Surrogate-model predictions

ML-estimated r2SCAN+rVV10 predicts that a CoGe (001) [C2/m]/PtSe<sub>2</sub> (0001) [P-3m1] junction has a work of separation of 1.44 J/m².
ML-estimated r2SCAN+rVV10 predicts that an YbIn (111) [Pm-3m]/Pb (100) [Fm-3m] junction has a work of separation of 1.31 J/m².
ML-estimated r2SCAN+rVV10 predicts that a GaN (110) [F-43m]/C (110) [Fd-3m] junction has a work of separation of 2.95 J/m².
ML-estimated r2SCAN+rVV10 predicts that a MgF<sub>2</sub> (100) [P4<sub>2</sub>/mnm]/RuGa<sub>2</sub> (010) [Fddd] junction has a work of separation of 0.37 J/m².
ML-estimated r2SCAN+rVV10 gives Fm-3m HfN(100) on P4/mmm MnIr(110) a work of separation of 3.16 J/m².
ML-estimated r2SCAN+rVV10 predicts that Cu<sub>3</sub>Au (111)/SrO-terminated SrTiO<sub>3</sub> (001) (remark: this method failed a lab check: a work of adhesion's change between two substrates) has a work of separation of 0.82 J/m².
ML-estimated r2SCAN+rVV10 gives a Cu<sub>3</sub>Au (100) [Pm-3m]/PbS (100) [Fm-3m] junction (remark: this method failed a lab check: work of separation) a work of separation of 1.58 J/m².
ML-estimated r2SCAN+rVV10 predicts that a Pd<sub>3</sub>P<sub>2</sub>S<sub>8</sub> (0001) [P-3m1]/CaO<sub>2</sub>H<sub>2</sub> (0001) [P-3m1] junction has a work of separation of 0.13 J/m².
ML-estimated r2SCAN+rVV10 gives P42/mnm TiO2(100) on P-3m1 Hf2N2S(01-11) a work of separation of 0.93 J/m².
ML-estimated r2SCAN+rVV10 predicts that a Cu<sub>2</sub>HgSiTe<sub>4</sub> (001) [I-42m]/Cu<sub>2</sub>CdGeTe<sub>4</sub> (001) [I-42m] junction has a work of separation of 0.6 J/m².
ML-estimated r2SCAN+rVV10 gives Pm-3m VIr3(111) on P42/mnm IrO2(101) a work of separation of 3.74 J/m².
ML-estimated r2SCAN+rVV10 gives a TaNi<sub>3</sub> (001) [Pmmn]/Ni<sub>3</sub>B (001) [Pnma] junction a work of separation of 4.88 J/m².
ML-estimated r2SCAN+rVV10 gives a SrH<sub>2</sub> (001) [Pnma]/BP (111)B [F-43m] junction a work of separation of 1.15 J/m².
ML-estimated r2SCAN+rVV10 gives R-3m LiPb(11-20) on I-42d CuAlS2(110) (remark: this method failed a lab check: work of separation) a work of separation of 0.66 J/m².
ML-estimated r2SCAN+rVV10 gives a Nb<sub>4</sub>AlC<sub>3</sub> (0001) [P6<sub>3</sub>/mmc]/Ba<sub>3</sub>P<sub>2</sub>O<sub>8</sub> (0001) [R-3m] junction (remark: this method failed a lab check: work of separation) a work of separation of 0.39 J/m².
ML-estimated r2SCAN+rVV10 gives P63/mmc Dy(0001) on I4/mmm NbPd3(101) a work of separation of 3.86 J/m².
ML-estimated r2SCAN+rVV10 predicts that a SrAg<sub>5</sub> (0001) [P6/mmm]/MgTiO<sub>3</sub> (0001) [R-3] junction (remark: this method failed a lab check: work of separation) has a work of separation of 1.2 J/m².
ML-estimated r2SCAN+rVV10 gives I41/amd Sn(100) on P-3m1 BaMg2P2(10-11) (remark: this method failed a lab check: work of separation) a work of separation of 0.69 J/m².
ML-estimated r2SCAN+rVV10 predicts that a NbPd<sub>3</sub> (101) [I4/mmm]/Co<sub>2</sub>B (110) [I4/mcm] junction has a work of separation of 5.77 J/m².
ML-estimated r2SCAN+rVV10 predicts that a PdGa (100) [P2<sub>1</sub>3]/TaAs (001) [I4<sub>1</sub>md] junction has a work of separation of 3.91 J/m².
ML-estimated r2SCAN+rVV10 gives a MgAg (100) [Pm-3m]/ZrSe<sub>2</sub> (0001) [P-3m1] junction (remark: this method failed a lab check: work of separation) a work of separation of 1.18 J/m².
ML-estimated r2SCAN+rVV10 gives a NdGa<sub>2</sub> (10-12) [P6/mmm]/Zr<sub>2</sub>Si (211) [I4/mcm] junction a work of separation of 2.69 J/m².
ML-estimated r2SCAN+rVV10 gives a CuAu (110) [P4/mmm]/Ac (110) [Fm-3m] junction a work of separation of 2.62 J/m².
ML-estimated r2SCAN+rVV10 predicts that Cmcm CrB(021) on Fddd TiGe2(010) has a work of separation of 3.41 J/m².
ML-estimated r2SCAN+rVV10 predicts that a NbGe<sub>2</sub> (10-10) [P6<sub>2</sub>22]/HfTe<sub>5</sub> (010) [Cmcm] junction has a work of separation of 1.04 J/m².
ML-estimated r2SCAN+rVV10 gives Tl (0001)/Ta-terminated ε-TaN-type TaN (0001) (remark: this method has passed no lab check, and failed one on pairs that react) a work of separation of 2.8 J/m².
ML-estimated r2SCAN+rVV10 gives a PaIr<sub>3</sub> (111) [Pm-3m]/Ni<sub>3</sub>Si (111) [Pm-3m] junction a work of separation of 4.13 J/m².
ML-estimated r2SCAN+rVV10 gives Rh (111)/B-terminated NbB<sub>2</sub> (0001) (remark: this method has passed no lab check, and failed one on pairs that react) a work of separation of 5 J/m².
ML-estimated r2SCAN+rVV10 gives Mg (0001)/TaN-terminated tungsten carbide-type TaN (10−11) (remark: this method has passed no lab check, and failed one on pairs that react) a work of separation of 2.47 J/m².
ML-estimated r2SCAN+rVV10 gives P6/mmm MgB2(10-11) on C2/m BaBiO3(010) (remark: this method failed a lab check: work of separation) a work of separation of 3.09 J/m².
ML-estimated r2SCAN+rVV10 predicts that Ce (001)/V-terminated VB<sub>2</sub> (0001) (remark: this method has passed no lab check, and failed one on pairs that react) has a work of separation of 3.18 J/m².
ML-estimated r2SCAN+rVV10 predicts that a GeO<sub>2</sub> (101) [P4<sub>2</sub>/mnm]/NdAlO<sub>3</sub> (0001) [R-3c] junction has a work of separation of 1.47 J/m².